Surrogate-model predictions

a TiS3 (001)/CaNb2O4 (011) stack was studied in surrogate r2SCAN+rVV10, where its W_sep equals 1.3 J/m^2.
a TaAs2 (10-1)/RbNdS2 (10-14) stack was studied in surrogate r2SCAN+rVV10 (remark: this method failed a lab check: work of separation), where its W_sep equals 0.5 J/m^2.